Surrogate-model predictions

Within surrogate r2SCAN+rVV10, hexagonal Pd2Ge (11-21) on orthorhombic LaFeO3 (110) (remark: this method failed a lab check: work of separation) is found to have an interface separation energy of 1.33 J/m². NaTl-type LiGa (111) on hexagonal Ti5Si3 (0001) was studied in surrogate r2SCAN+rVV10, where its interface separation energy equals 2.59 J/m². Zn (0001) on a rock salt-structured MgO (110) substrate was studied in surrogate r2SCAN+rVV10 (remark: this method failed a lab check: a work of adhesion's change between two substrates), where its work of interfacial separation per unit area equals 1.47 J/m². WC-type MoP (10-11) on trigonal TiTe2 (0001) was studied in surrogate r2SCAN+rVV10, where its interface separation energy equals 1.2 J/m². Pnnm Ti2Se(100) on Cmcm NiB(010) was studied in surrogate r2SCAN+rVV10, where its interface separation energy equals 2.91 J/m². trigonal CaI2 (0001) on tetragonal AlInP2 (100) [zincblende (110)] was studied in surrogate r2SCAN+rVV10, where its interface separation energy equals 0.21 J/m². bcc Li (100) on cubic CoGa (111) was studied in surrogate r2SCAN+rVV10, where its interface separation energy equals 2.62 J/m². Within surrogate r2SCAN+rVV10, cubic V3Ge (111) on hexagonal K3P (0001) (remark: this method failed a lab check: work of separation) is found to have an interface separation energy of 0.94 J/m². tetragonal NbAs (103) on tetragonal TeO2 (110) was studied in surrogate r2SCAN+rVV10 (remark: this method failed a lab check: work of separation), where its interface separation energy equals 0.91 J/m². Within surrogate r2SCAN+rVV10, monoclinic Al2O3 (100) on PbFCl-type LaSF (001) is found to have an interface separation energy of 0.36 J/m². hexagonal ZrB2 (10-11) on B2 PrMg (110) was studied in surrogate r2SCAN+rVV10, where its interface separation energy equals 2.43 J/m². CrB-type NiB (111) on orthorhombic LiC (011) was studied in surrogate r2SCAN+rVV10 (remark: this method failed a lab check: work of separation), where its interface separation energy equals 1.02 J/m². Within surrogate r2SCAN+rVV10, monoclinic TaTe2 (20-1) on trigonal HfS2 (0001) (remark: this method failed a lab check: work of separation) is found to have an interface separation energy of 0.33 J/m². tetragonal GeO2 (101) on orthorhombic MgB4 (001) was studied in surrogate r2SCAN+rVV10, where its interface separation energy equals 3.6 J/m². Within surrogate r2SCAN+rVV10, Fm-3m PaAs(100) on Fm-3m CaS(100) (remark: this method failed a lab check: work of separation) is found to have an interface separation energy of 1.51 J/m². P63/mmc Nb2GaC(0001) on Pbca ZnSb(100) was studied in surrogate r2SCAN+rVV10 (remark: this method failed a lab check: work of separation), where its interface separation energy equals 3.01 J/m².